Rough figures, taken from calculations and perturbed at random

B<sub>Si</sub>-H<sub>i</sub> in β-trisilicon tetranitride in P6<sub>3</sub>/m, #176 was studied in approximate HSE06, where its complex binding energy (Fermi level at the valence band maximum, energy released on pairing) equals 0.64 eV.